Estimates from a network trained on simulations for real and hypothetical materials

Q: What does ML-r²SCAN give for amorphous Al₂O₃ with a Ti₃Mo overlayer (remark: a learned potential made the glass)?
A: The rigid work of separation is 3.70 J/m^2.

Q: What does ML-r²SCAN give for amorphous Al₂O₃ with a V₃Ti overlayer (remark: a learned potential made the glass)?
A: The rigid work of separation is 3.55 J/m^2.

Task: estimate the ML-r²SCAN result for amorphous HfO₂ with an AgTi overlayer (remark: a learned potential made the glass).
Answer: rigid work of separation 2.24 J/m^2

Q: What does ML-r²SCAN give for largely disordered La3Ru on amorphous ZrO2 with 4.5 O/nm² between them (remark: a learned potential made the glass)?
A: The rigid work of separation is 4.28 J/m^2.

Q: What does ML-r²SCAN give for amorphous ZrO₂ with a HfSn overlayer, with 7 O/nm² at the interface (remark: a learned potential made the glass)?
A: The rigid work of separation is 3.54 J/m^2.

Task: estimate the ML-r²SCAN result for amorphous HfSiO₄ with a crystalline OsNb overlayer (remark: a learned potential made the glass).
Answer: rigid work of separation 2.44 J/m^2

Task: estimate the ML-r²SCAN result for CuHf on amorphous ZrO2 (remark: a learned potential made the glass).
Answer: rigid work of separation 3.78 J/m^2

Q: What does ML-r²SCAN give for crystalline MoVN2 on amorphous HfSiO4 with 4.5 O/nm² between them (remark: a learned potential made the glass)?
A: The rigid work of separation is 2.13 J/m^2.

Q: What does ML-r²SCAN give for amorphous ZrO₂ with a largely disordered HfNi overlayer (remark: a learned potential made the glass)?
A: The rigid work of separation is 4.53 J/m^2.

Q: What does ML-r²SCAN give for NbSb on amorphous Al2O3 with 7 O/nm² between them (remark: a learned potential made the glass)?
A: The rigid work of separation is 1.76 J/m^2.

Q: What does ML-r²SCAN give for amorphous HfSiO₄ with a crystalline TaZrN₂ overlayer, with 2 O/nm² at the interface (remark: a learned potential made the glass)?
A: The rigid work of separation is 1.36 J/m^2.

Task: estimate the ML-r²SCAN result for ZrY on amorphous ZrO2 (remark: a learned potential made the glass).
Answer: rigid work of separation 4.34 J/m^2

Task: estimate the ML-r²SCAN result for amorphous HfO₂ with a crystalline Au₃Ti overlayer (remark: a learned potential made the glass).
Answer: rigid work of separation 2.35 J/m^2

Task: estimate the ML-r²SCAN result for amorphous SiO₂ with a HfSi₃ overlayer (remark: a learned potential made the glass).
Answer: rigid work of separation 0.62 J/m^2

Task: estimate the ML-r²SCAN result for amorphous HfSiO₄ with a Zr₃Ir overlayer (remark: a learned potential made the glass).
Answer: rigid work of separation 2.65 J/m^2

Q: What does ML-r²SCAN give for amorphous ZrO₂ with a V₃Ru overlayer, with 2 O/nm² at the interface (remark: a learned potential made the glass)?
A: The rigid work of separation is 3.57 J/m^2.

Q: What does ML-r²SCAN give for amorphous Al₂O₃ with a largely disordered MgSr overlayer (remark: a learned potential made the glass)?
A: The rigid work of separation is 2.70 J/m^2.

Task: estimate the ML-r²SCAN result for amorphous ZrO₂ with a Sr₃Tl overlayer (remark: a learned potential made the glass).
Answer: rigid work of separation 2.86 J/m^2

Task: estimate the ML-r²SCAN result for amorphous HfO₂ with a crystalline Ni₃Sc overlayer (remark: a learned potential made the glass).
Answer: rigid work of separation 3.50 J/m^2

Q: What does ML-r²SCAN give for amorphous HfO₂ with an AgIn overlayer (remark: a learned potential made the glass)?
A: The rigid work of separation is 0.47 J/m^2.

Task: estimate the ML-r²SCAN result for amorphous ZrO₂ with a crystalline Tc₃WC₄ overlayer (remark: a learned potential made the glass).
Answer: rigid work of separation 1.68 J/m^2

Task: estimate the ML-r²SCAN result for amorphous ZrO₂ with a Sc₃Pt overlayer, with 2 O/nm² at the interface (remark: a learned potential made the glass).
Answer: rigid work of separation 4.64 J/m^2

Task: estimate the ML-r²SCAN result for amorphous Al₂O₃ with a crystalline Ca₃AlN₄ overlayer (remark: a learned potential made the glass).
Answer: rigid work of separation 2.56 J/m^2

Q: What does ML-r²SCAN give for amorphous ZrO₂ with a Tl₃Y overlayer (remark: a learned potential made the glass)?
A: The rigid work of separation is 1.74 J/m^2.

Q: What does ML-r²SCAN give for crystalline ScTaN2 on amorphous HfSiO4 with 4.5 O/nm² between them (remark: a learned potential made the glass)?
A: The rigid work of separation is 3.55 J/m^2.

Task: estimate the ML-r²SCAN result for Ru3Pb on amorphous HfSiO4 (remark: a learned potential made the glass).
Answer: rigid work of separation 0.23 J/m^2

Q: What does ML-r²SCAN give for amorphous ZrO₂ with an AuZr overlayer, with 4.5 O/nm² at the interface (remark: a learned potential made the glass)?
A: The rigid work of separation is 4.13 J/m^2.

Q: What does ML-r²SCAN give for amorphous ZrO₂ with a crystalline Be₃AlN₄ overlayer, with 4.5 O/nm² at the interface (remark: a learned potential made the glass)?
A: The rigid work of separation is 4.45 J/m^2.

Task: estimate the ML-r²SCAN result for amorphous SiO₂ with a crystalline Pt₃Ni overlayer (remark: a learned potential made the glass).
Answer: rigid work of separation 0.48 J/m^2

Q: What does ML-r²SCAN give for amorphous ZrO₂ with a VZn overlayer (remark: a learned potential made the glass)?
A: The rigid work of separation is 1.61 J/m^2.

Q: What does ML-r²SCAN give for largely disordered Sr3C on amorphous HfO2 (remark: a learned potential made the glass)?
A: The rigid work of separation is 2.94 J/m^2.

Task: estimate the ML-r²SCAN result for amorphous HfSiO₄ with a LaTi overlayer, with 2 O/nm² at the interface (remark: a learned potential made the glass).
Answer: rigid work of separation 2.68 J/m^2